Output of a DFT surrogate for possibly hypothetical materials

| Crystal | Symmetry | System | Theory | Remark | Transition level ε(0/-1) measured down from the CBM [eV] |
|---|---|---|---|---|---|
| Zr2SeS3 | C2/m | substitutional Sb impurity at the Se site | ML-HSE06 hybrid DFT | further charges may be stable | 0.50 |
| PbSe | Fm-3m | substitutional W impurity at the Se site | ML-HSE06 hybrid DFT | further charges may be stable | 0.30 |
| CdZnTe2 | Cm | substitutional Li impurity at the Cd site | ML-r2SCAN+rVV10 with HSE06 band edges | further charges may be stable | 1.80 |
| La2Zr2O7 | C2/m | Gd on Zr's site | ML-HSE06 hybrid DFT | further charges may be stable; 4f levels left out | 4.40 |
| Cu2CdGeS2Se2 | Fmm2 | substitutional Zr impurity at the Ge site | ML-r2SCAN+rVV10 with HSE06 band edges | further charges may be stable | 0.01 |
| CaZn2As2 | P-3m1 | substitutional Li impurity at the Zn site | ML-r2SCAN with HSE06 band edges | further charges may be stable | 1.27 |
| ZnGeAs2 | I-42d | substitutional C impurity at the As site | ML-r2SCAN with HSE06 band edges | further charges may be stable | 1.05 |
| ZnSb | Pbca | substitutional O impurity at the Sb site | ML-r2SCAN with HSE06 band edges | further charges may be stable | 0.57 |
| Ag2BeGeSe4 | I-4 | Sb on Ge's site | ML-HSE06 hybrid DFT | further charges may be stable | 0.32 |
| Ba7Zr(GaO3)6 | R-3 | vacancy on the O sublattice | ML-r2SCAN with HSE06 band edges | further charges may be stable | 0.31 |
| DyZnPO | R-3m | P-on-O antisite | ML-HSE06 hybrid DFT | further charges may be stable; 4f levels left out | 1.99 |
| BiScS3 | P2_1/m | substitutional Fe impurity at the Sc site | ML-r2SCAN+rVV10 with HSE06 band edges | further charges may be stable | 1.09 |
| Sc3FeSe5S2 | P2_1/c | substitutional Sb impurity at the S site | ML-HSE06 hybrid DFT | further charges may be stable | 0.53 |
| Ag2VO2(AsO4) | P-1 | substitutional Si impurity at the vanadium site | ML-r2SCAN with HSE06 band edges | further charges may be stable | 1.72 |
| BeSnAs2 | I-42d | substitutional Fe impurity at the Sn site | ML-r2SCAN with HSE06 band edges | further charges may be stable | 1.15 |
| Ag2BeSnSe4 | I-4 | substitutional N impurity at the Se site | ML-r2SCAN+rVV10 with HSE06 band edges | further charges may be stable | 1.30 |
| AgBi2Se3Cl | P2_1/m | substitutional Pb impurity at the Bi site | ML-HSE06 hybrid DFT | further charges may be stable | 1.13 |
| RaMoTeO6 | P-421m | N on O's site | ML-r2SCAN+rVV10 with HSE06 band edges | further charges may be stable | 2.84 |
| LaYMo2O8F2 | P2_1/c | O-on-F antisite | ML-r2SCAN with HSE06 band edges | further charges may be stable | 3.11 |
| SrMgAsF | P4/nmm | K on Sr's site | ML-DD-RSH-CAM | further charges may be stable | 2.41 |
| BaMg2Bi2 | P-3m1 | substitutional Li impurity at the Mg site | ML-r2SCAN+rVV10 with HSE06 band edges | further charges may be stable | 1.13 |
| LiFeAl4O8 | F-43m | vacancy on the O sublattice | ML-r2SCAN with HSE06 band edges | further charges may be stable | 0.13 |
| MgCd20Hg2Te8Se15 | R3m | substitutional Zr impurity at the Te site | ML-HSE06 hybrid DFT | further charges may be stable | 0.01 |
| AgZn2AlTe4 | I-42m | Ag-on-Zn antisite | ML-r2SCAN+rVV10 with HSE06 band edges | further charges may be stable | 1.99 |